Estimates, from a fitted model

Update: CoBi₂Pt ML-estimated bulk modulus is 110 GPa.
Lab notebook, p. 12: RbAsRuO₅, ML-estimated bulk modulus = 66 gigapascals
At room temperature, P2₁/c HfAl₂O₅ has an ML-estimated incompressibility of 200 GPa.
Note that the room-temperature ML-estimated bulk modulus of Ca₂ZrNi₂₀P₁₄ is 166 GPa.